Estimates, from a fitted model

Columns: ML-estimated lattice constant a [Å]; ML-estimated Debye temperature Θ_D [kelvin]
Pr3GaCl3 [Pm-3m] = 5.89 241
Fe$_{0.816}$Os$_{0.204}$Sb [P4/nmm] = 5.10 300
SmPdIn [P$\bar{6}$2m] = 7.7 208
DyMgCu4 [F-43m] = 7.1 294
YbSi12Os4 [Im-3] = 7.2 454
Zr$_{3}$Ce$_{2}$B$_{5}$ [R$\bar{3}$m] = 4.02 437
EuGa2Co2 [I4/mmm] = 4.01 262
Y$_{2}$Zn$_{2}$Te$_{2}$O$_{3}$ [I4/mmm] = 3.89 262
LiCr$_{4}$Te$_{8}$In [F$\bar{4}$3m] = 11.1 196
BiZn$_{0.15}$Mg$_{0.85}$ [Fd$\bar{3}$m] = 8.7 164
ClAu$_{3}$Cu$_{2}$ [P6/mmm] = 5.06 168
RbZn$_{2}$F$_{6}$ [P4$_{2}$nm] = 6.7 309
RuGe0.07In2S0.93 [Im-3] = 7.6 251
GdGaOs [P4/nmm] = 5.15 251
Pd0.99Ir0.01 [Fm-3m] = 4.60 275
Co0.32Mn0.68Pd3 [Pm-3m] = 3.84 300
NiAg [Pm$\bar{3}$m] = 2.97 289
Zr$_{5.95}$Cr$_{0.799}$Pd$_{0.051}$Te$_{2.2}$ [P$\bar{6}$2m] = 8.0 283
CeHo$_{2}$ [Fd$\bar{3}$m] = 6.4 149
YNb$_{2}$Ge$_{2}$ [I4/mmm] = 4.16 349
HfS4Cl6 [P42/ncm] = 11.1 154
Ti$_{3}$Pt$_{0.6}$Au$_{0.4}$ [Pm$\bar{3}$n] = 5.26 347
cubic HoPd3Te4 [Pm-3n] = 6.3 194
DyPtAu5 [P4/mmm] = 5.08 184
SbAsPt [P2$_{1}$3] = 6.22 326
Hf$_{3}$Sb [P6$_{3}$22] = 6.26 184
TbP$_{0.97}$As$_{0.03}$ [Fm$\bar{3}$m] = 5.78 351
Er0.2Tb0.8 [P63/mmc] = 4.11 172
ZrCu$_{4}$Rh [F$\bar{4}$3m] = 7.5 340
Gd6Ta4Sn43 [P63/mcm] = 7.5 209
ScGaAl [P6$_{3}$mc] = 4.23 421
Ba4La0.4Nd1.6Cu2Se9 [P-4n2] = 8.7 214